Estimated by a model fitted to DFT

1. SrTl (111) (Pm-3m) on top of TbAs (100) (Fm-3m): ML-estimated r2SCAN+rVV10 ideal work of separation 1.13 J/m²
2. Pm-3m PrMg(110) on Pnma NiGe(101): ML-estimated r2SCAN+rVV10 ideal work of separation 2.68 J/m²
3. I4/m Hf5Te4(110) on I4/m Nb5Te4(110): ML-estimated r2SCAN+rVV10 ideal work of separation 1.41 J/m²
4. CuSe2 (010) (Pnnm) on top of NbP (103) (I41md): ML-estimated r2SCAN+rVV10 ideal work of separation 1.06 J/m²
5. Be (10-10) (P63/mmc) on top of YTaO4 (001) (P2/c): ML-estimated r2SCAN+rVV10 (remark: this method failed a lab check: work of separation) ideal work of separation 1.57 J/m²
6. AlAs (110) (F-43m) on top of ZnGeAs2 (101) (I-42d): ML-estimated r2SCAN+rVV10 ideal work of separation 0.93 J/m²
7. I4/mmm K2MgH4(001) on R-3m TlBiS2(01-12): ML-estimated r2SCAN+rVV10 ideal work of separation 0.26 J/m²
8. HfSi2 (010) (Cmcm) on top of GeTe (100) (Fm-3m): ML-estimated r2SCAN+rVV10 (remark: this method failed a lab check: work of separation) ideal work of separation 1.89 J/m²
9. Sn(100) on SrMoO3(110) (cubic perovskite structure): ML-estimated r2SCAN+rVV10 (remark: this method has passed no lab check, and failed one on pairs that react) ideal work of separation 1.04 J/m²
10. Na(110) on GeO2(0001) (quartz structure): ML-estimated r2SCAN+rVV10 (remark: this method failed a lab check: a work of adhesion's change between two substrates) ideal work of separation 0.77 J/m²
11. interface between Cu (001) and Ti-terminated Mn5Si3-type Ti5Si3 (0001): ML-estimated r2SCAN+rVV10 (remark: this method has passed no lab check, and failed one on pairs that react) ideal work of separation 3.61 J/m²
12. Fd-3m TiW(110) [bcc (110)] on Pm-3m K3AuO(110): ML-estimated r2SCAN+rVV10 (remark: this method failed a lab check: work of separation) ideal work of separation 1.45 J/m²